Q: What does ML-r2SCAN and r2SCAN+rVV10 give for ordered AuSe0.5S0.5 (Cm, No. 8)?
A: The low-frequency dielectric constant is 13.

Task: estimate the ML-r2SCAN with hybrid band edges result for amorphous Y0.8Se0.2O0.97N0.42 on GaN (remark: a learned potential made the glass; this method failed a lab check).
Answer: band offset CBM(Y0.8Se0.2O0.97N0.42) − CBM(GaN) 1.0 eV

Task: estimate the ML-r2SCAN+rVV10 result for TlSn2Cl5 (Cmcm).
Answer: ΔE_f -1.2 eV per atom

Task: estimate the ML-r2SCAN result for the (110) surface of NbPt2Ga (P4/mmm).
Answer: electron work function 4.6 eV

Q: What does ML-r2SCAN+rVV10 give for cubic SrTiO3 (110)/rhombohedral Al2O3 (11-23), fit 2 (remark: this method failed a lab check)?
A: The interface separation energy is 1.8 J/m2.

Q: What does ML-r2SCAN give for BaLi2Zr2(112) (I4/mmm, No. 139)?
A: The electron work function is 2.8 eV.

Task: estimate the ML-r2SCAN result for LaTaON2 (Ima2, No. 46).
Answer: clamped-ion dielectric permittivity ε(∞) 9

Q: What does ML-r2SCAN give for TaN(110) (F-43m, No. 216)?
A: The surface energy per unit area is 1.4 J/m2.

Task: estimate the ML-r2SCAN result for Rb2PtTe2 (Immm, No. 71).
Answer: conduction-band effective mass 0.5 m₀

Q: What does ML-r2SCAN+rVV10 give for C2H5RbN3O3PS2(001) (P-1, No. 2) (from the bulk band edges)?
A: The IP is 6.0 eV.

Task: estimate the ML-r2SCAN+rVV10 result for amorphous 37Al2O3-52.1HfO2-11SiO2 (mol%) (remark: a learned potential made the glass).
Answer: Young's modulus 146 GPa

Task: estimate the ML-r2SCAN result for I in the Ag matrix (T = 800 K).
Answer: free energy of grain boundary segregation -0.6 eV

Q: What does ML-r2SCAN+rVV10 with HSE06 band edges give for α-GaF3 (0001) contacted by α-Ta (110) (remark: this method failed a lab check)?
A: The n-type Schottky barrier is 1.3 eV.

Q: What does ML-r2SCAN give for Sb4As3 (R-3m, No. 166)?
A: The electron-phonon resistivity at 300 K is 42 μΩ·cm.

Q: What does ML-r2SCAN+rVV10 with HSE06 band edges give for a Li atom occupying a Cd lattice site in MgCdZn2Te4 (I-42m, No. 121) (in the growth that favours it most) (remark: further charges may be stable)?
A: The formation energy for E_F in the middle of the band gap is 0.0 eV.

Task: estimate the ML-r2SCAN+rVV10 result for tetragonal CuGaS2 (110)/tetragonal SrS2 (112) (remark: this method failed a lab check).
Answer: interface separation energy 0.8 J/m2

Task: estimate the ML-r2SCAN+rVV10 with HSE06 band edges result for hexagonal GaN (10-10) on orthorhombic InPO4 (112).
Answer: band offset VBM(GaN) − VBM(InPO4) 1.5 eV

Q: What does an ML model of a dielectric-dependent hybrid + spin-orbit coupling give for the junction between NaNbO3 and La0.5Y0.5ScO3 (substrate: NaNbO3(001)) (remark: this method failed a lab check)?
A: The band offset CBM(La0.5Y0.5ScO3) − CBM(NaNbO3) is 3.1 eV.

Task: estimate the ML-r2SCAN result for CaB7 (Imma) (remark: without LO-TO splitting).
Answer: maximum zone-center phonon frequency (no LO-TO splitting) 1127 cm^-1

Task: estimate the ML-r2SCAN+rVV10 result for Y2TeSe (R-3m).
Answer: bulk modulus K 74 GPa

Task: estimate the ML model of a dielectric-dependent hybrid + spin-orbit coupling result for the junction between Ba0.5Ca0.5Hf0.25Ti0.75O3 and SrHfO3 (substrate: Sr0.5Pb0.5ZrO3(001)) (remark: this method failed a lab check).
Answer: band offset VBM(Ba0.5Ca0.5Hf0.25Ti0.75O3) − VBM(SrHfO3) 0.7 eV

Q: What does ML-r2SCAN give for YRh2Pt3(110) (Cmmm, No. 65)?
A: The surface energy per unit area is 1.9 J/m2.

Task: estimate the ML-r2SCAN result for AgAs2O6 (C2/m).
Answer: average linear thermal expansion coefficient at 300 K 8 ×10⁻⁶ K⁻¹

Task: estimate the ML-r2SCAN+rVV10 with HSE06 band edges result for a missing Si atom in Cd3Si2GeAs3P3 (P-62c, No. 190) (in the growth that favours it most) (remark: further charges may be stable).
Answer: formation energy for E_F in the middle of the band gap 1.4 eV

Task: estimate the ML-r2SCAN+rVV10 with HSE06 band edges result for cubic NaCl (110) on rhombohedral GeSb2Te4 (0001).
Answer: band offset VBM(NaCl) − VBM(GeSb2Te4) -3.0 eV

Q: What does ML-HSE06 give for PdCoAlSn (F-43m, No. 216)?
A: The predicted E_gap is 0.0 eV.

Task: estimate the ML-r2SCAN+rVV10 with HSE06 band edges result for Ni(111) on KTaO3(110) (cubic perovskite structure).
Answer: n-type Schottky barrier -0.2 eV

Q: What does ML-r2SCAN give for amorphous 92.5SiO2-3.8Ta2O5-3.8Al2O3 (mol%) (remark: a learned potential made the glass)?
A: The ΔE_f is -2.9 eV per atom.

Q: What does an ML model of an optimally tuned hybrid with spin-orbit coupling give for Ba2Zr7Ga2SiO21 (P-1, No. 2)?
A: The predicted E_gap is 6.5 eV.

Q: What does ML-G0W0 with spin-orbit coupling give for ZnGa4GeTeSe5 (Cm, No. 8)?
A: The predicted E_gap is 1.7 eV.

Task: estimate the ML-HSE06 + spin-orbit coupling result for the junction between In0.4375Ga0.5625As and InAs0.0625P0.9375 (substrate: GaAs(001)) (remark: this method failed a lab check).
Answer: band offset CBM(InAs0.0625P0.9375) − CBM(In0.4375Ga0.5625As) 0.2 eV

Q: What does ML-r2SCAN+rVV10 give for Y7AuSe5 (Cmcm)?
A: The plasma energy ħω_p is 2.6 eV.